# Approximate values from a learned model (not calculations)

* LaPt2 (110) (Fd-3m)/GeTe (11-20) (R3m): ML-r2SCAN+rVV10 with HSE06 band edges (remark: this method failed a lab check) electron Schottky barrier 0.6 eV
* amorphous Y85Zr15 oxynitride with 23% N: ML-r2SCAN+rVV10 (remark: a learned potential made the glass) energy of formation from the elements -3.3 eV per atom
* Zn(0001) on SrO(001) (rock salt structure): ML-r2SCAN+rVV10 with HSE06 band edges electron Schottky barrier 2.2 eV
* Li2ZnSiSe4 in Pmn21: ML-r2SCAN+rVV10 average electron effective mass 0.3 m0
* Zn2Be3O3Te2 in #150: ML-DFT-r2SCAN average electron effective mass 0.4 m0
* SmHGe in I41md: ML-DFT-r2SCAN compression modulus 85 GPa
* AgSc2InTe4 (silver scandium indium telluride) in #166: ML-r2SCAN+rVV10 predicted energy band gap 0.1 eV
* PbTiO3/BaSnO3 heterojunction, pseudomorphic on SrHfO3(001): an ML model of a dielectric-dependent hybrid + spin-orbit coupling (remark: this method failed a lab check) valence band offset Ev(PbTiO3) − Ev(BaSnO3) 1.6 eV